Surrogate-model predictions

Task: estimate the ML-estimated r2SCAN+rVV10 result for rhombohedral Bi2Te3 (0001)/orthorhombic Cu2CdGeS4 (010).
Answer: work of separation 0.27 J/m²

Q: What does ML-estimated r2SCAN+rVV10 give for trigonal B2O3 (01-11)/trigonal BaMg2As2 (10-11)?
A: The work of separation is 0.75 J/m².

Q: What does ML-estimated r2SCAN+rVV10 give for hexagonal Nb4AlC3 (0001)/α-Li2O (111) (remark: this method failed a lab check: work of separation)?
A: The work of separation is 1.84 J/m².

Q: What does ML-estimated r2SCAN+rVV10 give for tetragonal Ta3B2 (110)/orthorhombic YGe (010)?
A: The work of separation is 3.31 J/m².

Q: What does ML-estimated r2SCAN+rVV10 give for Ir (111) deposited on Li2O (111) (remark: this method failed a lab check: a work of adhesion's change between two substrates)?
A: The work of separation is 0.83 J/m².

Task: estimate the ML-estimated r2SCAN+rVV10 result for La (001) deposited on TiO2-ended SrTiO3 (001) (remark: this method failed a lab check: a work of adhesion's change between two substrates).
Answer: work of separation 2.6 J/m²

Q: What does ML-estimated r2SCAN+rVV10 give for rhombohedral Ni3Se2 (10-11)/FeSi-type PdGa (100)?
A: The work of separation is 1.39 J/m².

Task: estimate the ML-estimated r2SCAN+rVV10 result for 1T-PtTe2 (0001)/L12 ThRh3 (100).
Answer: work of separation 2.5 J/m²